To the reader: each result here is what a machine-learned model estimates the named functional would give, not a calculation or measurement. Some random noise has been added.

For an extra Fe atom between lattice sites at the interface of Si (001) with an overlayer of HfGe2 (remark: an idealized interface), the best-site segregation energy (interface minus semiconductor interior) expected from ML-predicted r2SCAN is about -2.40 eV.
Property: pair binding energy for neutral defects (positive means attraction); system: Re on Sn's site next to interstitial Ag in α-SnO (P4/nmm); ML-predicted HSE06 value: 1.3 eV.
The value we adopt for the ML-predicted HSE06 E$_{bind}$ (positive means attraction) for neutral pair from neutral constituents of the ($\mathrm{Ta_{Ge}}$ + $\mathrm{Co_{Si}}$) complex in zinc-blende SiGe (F$\bar{4}$3m, compositionally ordered alloy) is 2.5 eV.
For Pd (001) on ZrO2 (110) (polar orthorhombic hafnia type) with Mn at a dose of 1.1e15 cm^-2 between them (remark: this method failed a lab check: a work of adhesion's change between two substrates), ML-predicted r2SCAN+rVV10 gives the film-substrate work of separation (including relaxation, with the impurity remaining on the surface where it is more stable) as about 2.39 J/m2.
